| formula | symmetry | system | functional | remark | result |
|---|---|---|---|---|---|
| amorphous Ca47Mg33H20 at 2.273 g/cm³ | - | - | ML-r²SCAN+rVV10 | a learned potential made the glass | tensile modulus 35.8 GPa |
| amorphous W0.93Mg0.07O2.86 | - | - | ML-r²SCAN+rVV10 | a learned potential made the glass | mass density ρm 5.34 g/cm^3 |
| amorphous YHfLaOxNy (Y:Hf:La = 61:28:11, O:N = 72:28) | - | - | ML-r²SCAN with HSE06's shift | a learned potential made the glass; this method failed a lab check | predicted optical gap E_opt from Tauc extrapolation 3.52 eV |
| Sr3Ag2Al9 | Immm, #71 | (031) surface | ML-r2SCAN | - | E_vac − EF 3.45 eV |
| La7C54 | P-31m | (0001) surface | ML-r2SCAN | - | surface formation energy 0.21 J/m^2 |
| Ca3InP3 | Pnma, #62 | - | ML-r2SCAN | - | average linear thermal expansion coefficient at 300 K 14.1 ppm/K |
| ZrTi2Si | I4/mmm, #139 | - | ML-r2SCAN | - | rigidity modulus 56 GPa |
| Y3Si5/ZnO(000-1) contact | - | - | ML-r²SCAN with HSE06 band edges | this method failed a lab check | Schottky barrier to the conduction band -0.21 eV |